1. HfSe₃(101̄) [P2₁/m] on a KHoS₂(0001) [R3̄m] substrate: ML-r²SCAN+rVV10 with HSE06 band edges (remark: 4f levels left out) VBO (HfSe₃ − KHoS₂) -0.27 eV
2. CaSe(100) [Fm3̄m] on a CuSbS₂(001) [Pnma] substrate: ML-r²SCAN+rVV10 with HSE06 band edges VBO (CaSe − CuSbS₂) 0.10 eV